# Neural-network predictions for materials that may not exist (not calculations)

V2MnIr3 (Cmmm) by ML-DFT (r2SCAN) -> shear modulus 136 GPa